Calculated results with some random noise added

Crystal  Space group  System  Method  Remark  Result
Ag  Fm-3m  Pd_Ag-V_Ag pair, fcc  approximate r2SCAN  -  migration energy (in all three dimensions) 0.51 eV
HfZrO4  Pc  -1 state of diffusing Au interstitials, ordered ferroelectric  approximate HSE06  In r2SCAN a form with the displaced host atom further from the guest, or the host further rearranged, lies up to 0.1 eV below the lowest compact form  kinetic barrier to long-range diffusion (along [1 0 0]) 1 eV
La2O3  P-3m1  substitutional Be on the La sublattice diffusing with a La vacancy in the -4 charge state, hexagonal  approximate r2SCAN  The guest and the vacancy have formal charges of one sign, so they may repel, and be kept together only by the definition  migration barrier (within the (0 0 1) plane) 1.27 eV
In2O3  Ia-3  +5 state of diffusing P interstitials, bixbyite  approximate r2SCAN  r2SCAN's barrier changed by -0.57 eV from the smaller supercell to the larger, so it may not be converged in the cell's size  migration energy (in all three dimensions) 2.02 eV
Al2O3  R-3c  P interstitial in the +5 charge state, corundum  approximate r2SCAN  r2SCAN's barrier changed by +0.91 eV from the smaller supercell to the larger, so it may not be converged in the cell's size  migration barrier (in all three dimensions) 3.83 eV